Compound & Space group & Method & Direct absorption onset at α = 1 μm⁻¹ [eV] \\
\hline
GeSmI$_{4}$ & No. 10 & ML-r2SCAN+rVV10 shifted to the HSE06 gap & 2.7 \\
Li2(OH)Cl & P4/nmm & ML-r2SCAN+rVV10 shifted to the HSE06 gap & 7.0 \\
FrLaTe$_{2}$ & No. 12 & ML-r2SCAN+rVV10 shifted to the HSE06 gap & 2.7 \\
K$_{4}$Gd$_{2}$LuNbSi$_{2}$O$_{13}$ & No. 13 & ML-r2SCAN shifted to the HSE06 gap & 5.2 \\
ScHf$_{3}$F$_{15}$ & No. 167 & ML-r2SCAN shifted to the HSE06 gap & 9.0 \\
RaWTeO$_{5}$Cl$_{2}$ & No. 14 & ML-r2SCAN shifted to the HSE06 gap & 4.3 \\
K$_{9}$P$_{6}$Rh$_{3}$S$_{16}$O$_{8}$ & No. 2 & ML-r2SCAN shifted to the HSE06 gap & 3.0 \\
Cs$_{2}$ThP$_{2}$ & No. 164 & ML-r2SCAN shifted to the HSE06 gap & 1.8 \\
CH$_{3}$CeO$_{7}$Se & No. 78 & ML-r2SCAN+U shifted to the HSE06 gap & 5.0 \\
Sb₂H₂PdPtO₁₀ & P-1 & ML-r2SCAN shifted to the HSE06 gap & 2.6 \\
BeCo$_{2}$Al$_{6}$O$_{12}$ & No. 166 & ML-r2SCAN shifted to the HSE06 gap & 5.2 \\
GeS & No. 44 & ML-r2SCAN+rVV10 shifted to the HSE06 gap & 2.2 \\
BaCr$_{2}$(SeO$_{3}$)$_{4}$ & No. 10 & ML-r2SCAN+U shifted to the HSE06 gap & 4.8 \\
Sn$_{6}$NpOF$_{15}$ & No. 9 & ML-r2SCAN shifted to the HSE06 gap & 2.8 \\
K6Al2Ag4H6O9 & P-1 & ML-r2SCAN shifted to the HSE06 gap & 3.3 \\
C8H16N6O6S2 & P-1 & ML-r2SCAN+rVV10 shifted to the HSE06 gap & 5.1 \\
NiMnCo$_{2}$O$_{6}$ & No. 146 & ML-r2SCAN+U shifted to the HSE06 gap & 3.1 \\
GaPaO$_{4}$ & No. 60 & ML-r2SCAN shifted to the HSE06 gap & 4.9 \\
Ba2Mg2Bi2O & I4/mmm & ML-r2SCAN shifted to the HSE06 gap + spin-orbit coupling & 0.5 \\
Ba$_{2}$Nd$_{2}$Hf$_{5}$Pb$_{5}$O$_{18}$ & No. 1 & ML-r2SCAN+U shifted to the HSE06 gap & 1.9 \\
SrAl3(PO4)3 & Imma & ML-r2SCAN+U shifted to the HSE06 gap & 7.0 \\
BaCaMnWO$_{6}$ & No. 216 & ML-r2SCAN+U shifted to the HSE06 gap & 3.3 \\
K$_{4}$InAgN$_{2}$Cl$_{6}$F$_{12}$ & No. 8 & ML-r2SCAN shifted to the HSE06 gap & 3.5 \\
CdBeSe$_{2}$ & No. 122 & ML-r2SCAN shifted to the HSE06 gap & 2.9 \\